Surrogate-model predictions

Fd-3m LaMg2(100) on Fd-3m SrPd2(100); ML-r2SCAN+rVV10; work of separation 2.47 J/m²
tetragonal SrNb4O6(001) on a trigonal Ag2F(01-11) substrate; ML-r2SCAN+rVV10; work of separation 1.91 J/m²
hexagonal MoC(10-10) on a fcc Ac(111) substrate; ML-r2SCAN+rVV10; work of separation 3.44 J/m²
P4/mmm NbRu(101) on P21/c Ca3WO6(001); ML-r2SCAN+rVV10 (remark: this method failed a lab check: work of separation); work of separation 2.09 J/m²
orthorhombic LaYO3(001) on a tetragonal GeO2(110) substrate; ML-r2SCAN+rVV10; work of separation 2.57 J/m²
bcc Na(100) on a hexagonal Ti2GaC(0001) substrate; ML-r2SCAN+rVV10; work of separation 1.27 J/m²
P42/n Zr3Si(100) on I4/mmm Sr4As2O(001); ML-r2SCAN+rVV10 (remark: this method failed a lab check: work of separation); work of separation 1.4 J/m²
Fm-3m YP(100) on Pnma Sb2Se3(100); ML-r2SCAN+rVV10 (remark: this method failed a lab check: work of separation); work of separation 0.47 J/m²
tetragonal Zr3Si(110) on a cubic AlP(110) substrate; ML-r2SCAN+rVV10 (remark: this method failed a lab check: work of separation); work of separation 2.71 J/m²
hexagonal Nb3Se4(11-20) on a cubic V3Sb(111) substrate; ML-r2SCAN+rVV10; work of separation 2.18 J/m²
β-W(110) on a monoclinic TaSb2(10-1) substrate; ML-r2SCAN+rVV10; work of separation 2.52 J/m²
L12 NbRh3(110) on an orthorhombic MgGeN2(010) substrate; ML-r2SCAN+rVV10 (remark: this method failed a lab check: work of separation); work of separation 2.8 J/m²
P63/mmc Be(0001) on P-3m1 CaMg2Sb2(0001); ML-r2SCAN+rVV10 (remark: this method failed a lab check: work of separation); work of separation 0.99 J/m²
fcc Co(110) on a cubic Nb3Al2C(110) substrate; ML-r2SCAN+rVV10; work of separation 4.18 J/m²
P6/mmm HfB2(11-20) on I4/mmm TiAl3(001); ML-r2SCAN+rVV10; work of separation 4.19 J/m²
monoclinic MgV2O6(001) on a fluorite CaF2(110) substrate; ML-r2SCAN+rVV10; work of separation 0.43 J/m²
P63/mcm Zr5Ge3(10-10) on P63/mcm Hf5Si3(10-10); ML-r2SCAN+rVV10; work of separation 4.81 J/m²
hexagonal Cr2AlC(0001) on a rhombohedral La4Ti3O12(0001) substrate; ML-r2SCAN+rVV10 (remark: this method failed a lab check: work of separation); work of separation 1.67 J/m²
Cu3Au(111)–C-terminated WC(0001) interface; ML-r2SCAN+rVV10 (remark: this method has passed no lab check, and failed one on pairs that react); work of separation 3.79 J/m²
P6/mmm TaB2(10-12) on Fd-3m LiZn(110); ML-r2SCAN+rVV10; work of separation 2.76 J/m²
Sr(111)–Zr-terminated ZrB2(0001) interface; ML-r2SCAN+rVV10 (remark: this method has passed no lab check, and failed one on pairs that react); work of separation 1.73 J/m²
Im-3m Mo(110) on Pnma CoB(210); ML-r2SCAN+rVV10; work of separation 5.17 J/m²
tetragonal TiSb2(110) on a cubic BaO(100) substrate; ML-r2SCAN+rVV10 (remark: this method failed a lab check: work of separation); work of separation 0.62 J/m²
I4/mcm Hf2Si(101) on P63/mmc C(0001); ML-r2SCAN+rVV10; work of separation 0.96 J/m²
I4/mcm Ta2B(001) on Fm-3m ZrN(100); ML-r2SCAN+rVV10; work of separation 2.84 J/m²
orthorhombic TiSi(001) on a tetragonal FePt(101) substrate; ML-r2SCAN+rVV10; work of separation 3.24 J/m²
cubic SrHg(110) on a monoclinic In6S7(100) substrate; ML-r2SCAN+rVV10 (remark: this method failed a lab check: work of separation); work of separation 1.65 J/m²
cubic ZrRu(100) on a cubic GeTe(100) substrate; ML-r2SCAN+rVV10 (remark: this method failed a lab check: work of separation); work of separation 3.33 J/m²
cubic SrPd2(110) on a tetragonal Pd4S(100) substrate; ML-r2SCAN+rVV10; work of separation 2.76 J/m²
triclinic HfZrO4(001) [baddeleyite (001)] on a rhombohedral RbLuO2(10-14) substrate; ML-r2SCAN+rVV10; work of separation 0.98 J/m²
cubic InP(110) on a c-BN(110) substrate; ML-r2SCAN+rVV10; work of separation 0.28 J/m²
CsCl-type PrHg(111) on a CsCl-type NdCd(111) substrate; ML-r2SCAN+rVV10; work of separation 2.55 J/m²